SiGe(110)/Ba2ZnN2(001) junction; ML-r2SCAN+rVV10 with HSE06 band edges; valence offset (film less substrate) 0.05 eV
ZnSb2O6(100)/MgSb2O6(100) junction; ML-r2SCAN+rVV10 with HSE06 band edges; valence offset (film less substrate) 0.04 eV
AgGaSe2(101)/PbS(100) junction; ML-r2SCAN+rVV10 with HSE06 band edges; valence offset (film less substrate) -0.58 eV
Fd-3m MgIn2S4(100) on P213 RuSi(100), fit 2; ML-r2SCAN+rVV10 with HSE06 band edges; valence offset (film less substrate) -1.67 eV